Estimates for ideal, clean interfaces

| Crystal | Method | Interface separation energy [J/m2] |
|---|---|---|
| P-62m TaN(11-20) on Im-3m Fe(100) | ML-predicted r²SCAN+rVV10 | 3.86 |
| strontium indate (100) (Pnma)/AgScO<sub>2</sub>(0001) (R-3m) stack | ML-predicted r²SCAN+rVV10 | 2.12 |